# Machine-learning estimates for materials that may not exist

Calculations on V(O) migration in BaNb2O6 (space group R3m, rhombohedral) (ion charge: -2, path: the easiest) with ML-HSE06 on a learned potential's paths yield a migration barrier of 0.64 eV.
With ML-DFT (r2SCAN), we obtain for ordered YMg0.2Zn0.8 (space group P4/mmm, tetragonal) a plasma frequency of 3.29 eV.
With an ML model of the study of adsorption in HSE06+D4 (starting from r2SCAN+rVV10's structures), we obtain for the (001) surface of HgMg2ZnTe4 (space group P-4m2) an adsorption energy of O by HSE06+D4 of 1.77 eV.
With ML-DFT (r2SCAN), we obtain for V2Cr3Hg5Mo5Ir5 (space group Cm, monoclinic) a shear modulus of 51 GPa.
Calculations on a native Se interstitial in YCuSe2 (space group P-421m, tetragonal) with ML-r2SCAN+rVV10 with HSE06 band edges (remark: further charges may be stable) yield a transition level above valence band (+1/0) of 0.23 eV.
Calculations on P on Si's site in Ge3SiO8 (space group P3221) with ML-r2SCAN with HSE06 band edges (remark: further charges may be stable) yield a transition level above valence band (0/-1) of 5.11 eV.
With ML-DFT (r2SCAN), we obtain for iridium containing dissolved indium at 500 kelvin a free energy of segregation to grain boundaries of -0.81 eV.
Calculations on CrSnSiO6 (space group P42nm, tetragonal) with ML-r2SCAN+U and HSE06 yield an electronic permittivity of 5.20.
Calculations on Hf7Tc3O20 (space group Cmc21, orthorhombic) with ML-r2SCAN+U yield a shear modulus of 95 GPa.
With ML-HSE06 + SOC, we obtain for the In0.1875Al0.1875Ga0.625As0.5Sb0.5–InP heterointerface, (001) orientation, at the in-plane lattice constant of GaSb (remark: this method failed a lab check) an electron barrier from the first layer into the second of -0.13 eV.
With ML-DFT (r2SCAN), we obtain for the neutral Ge vacancy in Fe9GaGe2 (space group P4/mmm, tetragonal) (Ge-rich) a formation energy of 2.27 eV.
Calculations on an a-Sn0.8Ta0.2O2.1/Ge gate stack with ML-r2SCAN with hybrid band edges (remark: a learned potential made the glass; this method failed a lab check) yield an electron barrier of -0.07 eV.
Calculations on the ZrSe2 monolayer/Nb(110) interface with ML-r2SCAN+rVV10 yield a unrelaxed work of separation of 2.16 J/m².
Calculations on Ta4PtSn2 (111) (space group Cmmm, orthorhombic) with ML-DFT (r2SCAN) yield a surface energy of 1.77 J/m2.
Calculations on CaRhZn2 (space group Pnma, orthorhombic) with ML-DFT (r2SCAN) yield a bulk modulus of 74 GPa.
With ML-DFT (r2SCAN), we obtain for V8CoTeH10O18 (space group P-1, triclinic) a formation energy of -1.80 eV/atom.